Surrogate-model predictions for materials that may not exist (not first-principles results).

With ML-r2SCAN+rVV10, we obtain for non-crystalline Si₀.₆₈Al₀.₂₇Mg₀.₀₅O₁.₈₁₅ (remark: a learned potential made the glass) a formation energy of -3.00 eV/atom.
Calculations on non-crystalline Si₀.₄₅B₀.₃₁Ba₀.₂₄O₁.₆₀₅ with ML-r2SCAN with HSE06's shift (remark: a learned potential made the glass; this method failed a lab check) yield an estimated Tauc gap of 6.53 eV.
Calculations on perovskite YScO₃(100) on cubic CsPbBr₃(100) with ML-r2SCAN+rVV10 with HSE06 band edges yield a valence offset (film less substrate) of -2.12 eV.
Calculations on tetragonal AgAlSe₂(101) on rhombohedral SnSb₂Te₄(0001) with ML-r2SCAN+rVV10 with HSE06 band edges yield a valence offset (film less substrate) of -0.90 eV.
Calculations on a-W₀.₅₁Ga₀.₂P₀.₂₉ with ML-r2SCAN meta-GGA (remark: a learned potential made the glass) yield a formation energy of 0.08 eV/atom.
With ML-r2SCAN meta-GGA, we obtain for the (001) surface of Ba9Hf3Se5S10 (P-1) an ionization energy of 4.26 eV.
Calculations on vacancy-mediated O self-diffusion in nickel oxide (P4/nmm, no. 129) (ion charge: -2, path: the easiest) with ML-r2SCAN+rVV10 on a learned potential's paths yield a migration barrier of 2.11 eV.
Calculations on holmium orthovanadate (I4₁/amd, no. 141) (T/K = 300) with ML-r2SCAN meta-GGA yield an isotopically pure lattice thermal conductivity of 8.2 W/(m K).
Calculations on Nb₃B₆C₈ (P4₁, no. 76) with ML-HSE06 hybrid DFT yield an estimated band gap of 0.00 eV.
With ML-r2SCAN meta-GGA, we obtain for CrCo2Mo3C (Immm) a shear modulus of 126 GPa.
Calculations on NaPuTl2Te3 (P21/m) with ML-r2SCAN+rVV10 yield an electron effective mass of 8.7 electron masses.
Calculations on Ag₂HgSnTeSe₃ (P1, no. 1) with ML-r2SCANh yield a formation energy of -0.29 eV per atom.
With ML-r2SCAN meta-GGA, we obtain for the (112̄) face of Cs₅SbO₅ (C2/c, no. 15) a surface energy of 0.26 J/m².
With an ML model of a dielectric-dependent hybrid+SOC, we obtain for a BaTiO₃/SrZr₀.₅Sn₀.₅O₃ heterostructure on PbSnO₃(001) (remark: this method failed a lab check) an electron barrier from the first layer into the second of 2.67 eV.
With ML-r2SCAN meta-GGA, we obtain for ordered NiGe₀.₇₅Si₀.₂₅ (P2₁/m, no. 11) (remark: without LO-TO splitting) a highest zone-center phonon of 370 cm⁻¹.
Calculations on amorphous Ba39As42Hf19 with ML-r2SCAN+rVV10 (remark: a learned potential made the glass) yield a Young's modulus of 33.6 GPa.